Surrogate-model predictions

crystal; symmetry; system; method; remark; result
bixbyite In2O3; Ia-3; Zr in place of one In atom beside a K atom occupying an In site; estimated HSE06; -; binding energy, neutral complex from neutral partners 2.37 eV
crystalline InGaZnO4, with Ga and Zn ordered in rows; -; nearest-neighbor pair of zirconium in place of one zinc atom and a Ca_Ga substitution; estimated HSE06; -; pair binding energy for a Fermi level at the conduction band's bottom 0.77 eV
wurtzite ZnO; -; interstitial N as a nearest neighbour of a single O vacancy; ML-predicted HSE06; -; binding energy (positive if they attract) (between neutral defects) 1.68 eV
3C-SiC; F-43m; B_Si substitution next to a Co_i interstitial; estimated HSE06; -; energy gain upon B_Si(-1) + Co_i(+2) → B_Si–Co_i(+1) 2.13 eV
silicon; -; single Si interstitial with a single H interstitial as its nearest neighbour; ML-predicted HSE06; -; binding energy, neutral complex from neutral partners 2.33 eV
polar orthorhombic HfO2; -; interstitial Na beside a Mn_i interstitial; ML-predicted HSE06; -; neutral-state association energy 1.53 eV
monoclinic ZrO2; -; empty O lattice site as a nearest neighbour of a single O vacancy; estimated HSE06; shallow levels aren't counted; transition level above valence band (-1/-2) 5.05 eV
alpha-Al2O3; R-3c; complex of a Hf_Al substitution and a copper interstitial; ML-predicted HSE06; shallow levels aren't counted; +2/+1 ionization level above the VBM 5.96 eV